Estimates for ideal, clean interfaces

When Fm-3m Al(100) on P63/mmc Ru(10-11) is calculated with surrogate r2SCAN+rVV10, the work of separation is 4.79 J/m2.

We ran surrogate r2SCAN+rVV10 on Pt$_{2}$Ge$_{3}$ (201) with a TaP (001) overlayer and found that its work of separation is 3.89 J/m2.

We ran surrogate r2SCAN+rVV10 on Cmmm Nb5B6(010) on Fd-3m TiW(100) [bcc (100)] and found that its work of separation is 6.44 J/m2.

When Pd$_{3}$S (111) with a bcc W (100) overlayer is calculated with surrogate r2SCAN+rVV10, the work of separation is 5.05 J/m2.